These calculated values have been blurred a little, so none is exact

4H-SiC, Be on Si's site next to P on C's site by approximate HSE06 => neutral-state association energy 4.69 eV
monoclinic HfO2, 1NN complex of one Ca atom in place of a host Hf atom with interstitial H by approximate HSE06 (remark: the host may rearrange around Ca_Hf(0)) => charge-neutral pair binding energy 4.33 eV
monoclinic Ga2O3, Zr at a Ga site beside S replacing an O atom by approximate HSE06 => energy released by the reaction S_O(+2) + Zr_Ga(+1) → S_O–Zr_Ga(+3) -1.16 eV
sinoite (Si2N2O), C on N's site next to P on Si's site by approximate HSE06 => E_B (neutral) 4.5 eV
2H-WSe2 [P63/mmc], V_Se-V_W complex by approximate HSE06 (remark: v_Se–v_W(-3) may not be converged) => defect-pair binding energy for v_Se(-1) + v_W(-2) → v_Se–v_W(-3) 1.52 eV
hexagonal GaN, Zn atom occupying a Ga site next to a Be_i interstitial by approximate HSE06 => binding energy evaluated at the valence band's top 0.84 eV
cubic Sc2O3 [Ia-3], N on O's site next to Zr on Sc's site by approximate HSE06 => fixed-charge binding energy (q = +1) 0.32 eV
HfZrO4 [Pc], complex of the N-on-O substitution and N substituting for O at nearest-neighbour separation, an ordered alloy by approximate HSE06 => complex binding energy with E_F at mid-gap -0.33 eV
α-Al2O3, vacancy left by a missing O atom in the first coordination shell of the O monovacancy by approximate HSE06 (remark: v_O–v_O(-4) may not be converged; the host may rearrange around v_O–v_O(-4)) => complex binding energy, v_O(-2) + v_O(-2) → v_O–v_O(-4) 1.46 eV
wurtzite ZnO, single S atom replacing O adjacent to the Zn_i defect by approximate HSE06 => pair binding energy at total charge +2 -0.2 eV
zinc-blende GaAs, In replacing a Ga atom paired with a H_i interstitial by approximate HSE06 => binding energy (positive if they attract) (In_Ga(0) + H_i(+1) → In_Ga–H_i(+1)) -0.44 eV
crystalline InGaZnO4, with Ga and Zn ordered in rows, Al_Zn-Al_Zn pair by approximate HSE06 => binding energy with pair and constituents neutral -0.16 eV
C [Fd-3m], first-neighbour pair formed by substitutional Mg on the C site and S occupying one C site by approximate HSE06 => binding energy of the pair in charge state +2 2.08 eV
zinc-blende InP, nearest-neighbour configuration of S at a site normally held by P and the Be_In substitutional defect by approximate HSE06 => binding energy when E_F lies at the valence band's top 0.27 eV
hexagonal La2O3, nearest-neighbour configuration of a single O interstitial and Zr on the La sublattice by approximate HSE06 => energy released by the reaction Zr_La(+1) + O_i(+1) → Zr_La–O_i(+2) 0.3 eV
zinc-blende BAs, C at an As site paired with C at an As site by approximate HSE06 => association energy for C_As(-1) + C_As(-1) → C_As–C_As(-2) -1.03 eV
α-quartz SiO2, V_O defect directly beside an extra H atom between lattice sites by approximate HSE06 => binding energy (positive if they attract) (v_O(0) + H_i(+1) → v_O–H_i(+1)) 0.65 eV
anatase TiO2, nearest-neighbor pair of a vacant titanium site and a Nb_Ti substitution by approximate HSE06 => equilibrium binding energy at the conduction band's bottom 0.52 eV
monoclinic ZrO2, F on O's site next to N on O's site by approximate HSE06 => binding energy (positive if they attract) (Fermi level at the conduction band's bottom) -0.14 eV
SiGe, ordered as zinc blende (the real alloy is random), B_Ge-Sb_Si pair by approximate HSE06 => binding energy (positive if they attract) (Fermi level at mid-gap) 0.25 eV
diamond cubic Si [Fd-3m], Ge_Si-Se_Si complex by approximate HSE06 => binding energy associated with Ge_Si(0) + Se_Si(+2) → Ge_Si–Se_Si(+2) -0.05 eV
tetragonal SrTiO3 [I4/mcm], Mg occupying one Ti site as a nearest neighbour of one F atom in place of a host O atom by approximate HSE06 (remark: sensitive to the host's soft mode; the perfect host can distort, which the reference lacks) => binding energy associated with F_O(+1) + Mg_Ti(-2) → F_O–Mg_Ti(-1) -0.07 eV
bixbyite In2O3 [Ia-3], In monovacancy adjacent to Hf occupying one In site by approximate HSE06 => binding energy in the neutral charge state 1.42 eV
BN [F-43m], C on B's site next to a vacancy of N by approximate HSE06 (remark: C_B–v_N can rearrange into a lower defect; v_N can rearrange into a lower defect) => binding energy at E_F = mid-gap 0.42 eV